Please note that all values here are machine-learned estimates of the indicated method's results, not actual calculations or measurements. Some random noise has been added.

The Eb for neutral defects (isolated defects minus complex) obtained with ML-predicted HSE for the complex formed by phosphorus on a lattice site and a zinc interstitial in Ge is 0.4 eV.
ML-predicted HSE binding energy for neutral defects (positive = bound) for the N(i)–As(Ge) center in zinc-blende Si0.5Ge0.5 (ordered arrangement of the alloy atoms): 1.53 eV.
ML-predicted HSE | the manganese–iron complex (Mn_Si–Fe_i) in zinc-blende Si0.5Ge0.5 (alloy in an ordered configuration) | binding energy of the complex (positive = bound) for neutral pair from neutral constituents | 2.29 eV
Here the interstitial trapping energy (energy before capture minus energy after, neutral charge states throughout) for the complex formed when cobalt at an interstitial site joins a monovacancy with one B substituted in its first shell in Si is given by ML-predicted HSE as 3.9 eV.
For the B-N pair (B_i–N_i) in diamond-cubic germanium, ML-predicted HSE gives the pair binding energy (> 0 is attractive) for neutral pair from neutral constituents as 2.9 eV.
For the SCV complex in diamond cubic Si (Fd-3m) (remark: all defects neutral), the cumulative binding energy expected from ML-predicted HSE is about 3.6 eV.
For a complex of an arsenic substitutional on silicon and a silver substitutional on silicon in zinc blende Si0.5Ge0.5 (compositionally ordered alloy), the Eb (isolated defects minus complex) for neutral defects at the ML-predicted HSE level of theory is 1.4 eV.
For reference, the ML-predicted HSE trap binding energy (last interstitial only, all species neutral, positive if trapped) for the defect in diamond-cubic Ge made by adding a single ruthenium interstitial to the MgV cluster is 2.81 eV.
ML-predicted HSE | the defect in diamond cubic Si made by adding a single nitrogen interstitial to a vacancy decorated with one Sn on adjacent substitutional sites | neutral-interstitial binding energy | about 3.5 eV
Our ML-predicted HSE estimate of the binding energy of the added interstitial for one hydrogen atom in an interstitial position bound to a monovacancy with three Bi substituted in its first shell in diamond cubic silicon (Fd-3m) (remark: all defects neutral) is about 2.5 eV.
According to ML-predicted HSE, the pairing energy for neutral defects (> 0 is attractive) for the Ag_i-Mn_i associate in Ge equals 1.0 eV.
